monoclinic Bi₃Ba₈AsSe₂ (P2₁/m) by ML-r²SCAN -> E_f -1.5 eV per atom
tetragonal In₃Pd₄Hf (I4/mmm) by ML-r²SCAN -> E_f -0.6 eV per atom
MgScReN4 (Imma) by ML-r²SCAN -> E_f -0.9 eV per atom
BaYF5 (P4/mmm) by ML-r²SCAN -> E_f -3.9 eV per atom